# Values estimated by a neural network for possibly hypothetical materials (not simulated directly)

1. C14H18CuN4O14 (space group P-1), (1-10) surface: an ML model of the study of adsorption in HSE06 (starting from r2SCAN+rVV10's structures) adsorption energy of O by HSE06 3.17 eV
2. indium arsenide/In<sub>0.8125</sub>Al<sub>0.1875</sub>As<sub>0.75</sub>Sb<sub>0.25</sub> interface, pseudomorphic on GaSb(110): ML-HSE06 + SOC (remark: this method failed a lab check) hole barrier from the first layer into the second -0.15 eV
3. Re3Si on amorphous SiO2: ML-r²SCAN (remark: a learned potential made the glass; this method failed a lab check) effective work function 4.40 eV
4. melt-quenched amorphous Hf<sub>0.45</sub>Zr<sub>0.42</sub>Al<sub>0.13</sub>O<sub>1.94</sub>: ML-r²SCAN (remark: a learned potential made the glass) static dielectric constant 19.9
5. amorphous Si52Al35Y13 oxynitride with 50% N: ML-r2SCAN+rVV10 (remark: a learned potential made the glass) formation energy -2.18 eV/atom
6. film of P6<sub>3</sub>/mmc InGaO<sub>3</sub>(11-20) on P-4m2 Ga<sub>2</sub>AsP(100) [zincblende (110)]: ML-r2SCAN+rVV10 (remark: this method failed a lab check) work of separation 1.29 J/m²
7. PbHf<sub>0.25</sub>Sn<sub>0.75</sub>O<sub>3</sub>/La<sub>0.5</sub>Bi<sub>0.5</sub>Sc<sub>0.5</sub>Lu<sub>0.5</sub>O<sub>3</sub> interface, pseudomorphic on SrZrO<sub>3</sub>(001): an ML model of a dielectric-dependent hybrid + SOC (remark: this method failed a lab check) hole barrier from the first layer into the second -0.15 eV
8. CuC4OIH7Cl (space group C2/m), (20-1) surface: ML-r2SCAN+rVV10 surface energy 0.12 J/m²
9. rhombohedral Dy<sub>4</sub>HfMo<sub>3</sub>O<sub>14</sub> (dysprosium hafnium molybdenum oxide) (space group R-3), Va<sub>Mo</sub> migration, ion charge: 3, path: the easiest: ML-r2SCAN+U on a learned potential's paths migration barrier 2.27 eV
10. tetragonal Y-Pd-Al compound YPd<sub>2</sub>Al<sub>3</sub> (space group P4/mmm): ML-r²SCAN plasma frequency 5.55 eV
11. melt-quenched amorphous titanium zirconium silicon oxynitride (Ti<sub>0.54</sub>Zr<sub>0.32</sub>Si<sub>0.14</sub>O<sub>0.938</sub>N<sub>0.708</sub>): ML-r²SCAN (remark: a learned potential made the glass) static dielectric constant 27.8
12. orthorhombic PaTa<sub>2</sub>B<sub>3</sub>O<sub>12</sub> (space group Fddd): ML-r²SCAN electron effective mass 15.1 electron masses
13. rhombohedral Ge<sub>2</sub>Si<sub>3</sub>As (space group R-3m), (02-27) surface plane: ML-r2SCAN+rVV10 surface energy 1.16 J/m²
14. tetragonal Ba-Au-Al compound BaAu<sub>3</sub>Al<sub>4</sub> (space group P4/mmm), (113) surface plane: ML-r²SCAN work function 3.64 eV
15. tetragonal SrLa<sub>2</sub>As<sub>2</sub>Se<sub>3</sub> (space group P4/nmm), (001) surface plane: ML-r2SCAN+rVV10 work function 3.97 eV
16. trigonal Ca-Co-Ga compound Ca<sub>2</sub>CoGa<sub>6</sub> (space group P-3m1), Va<sub>Ca</sub><sup>×</sup>, Ca-rich: ML-r²SCAN formation energy 2.43 eV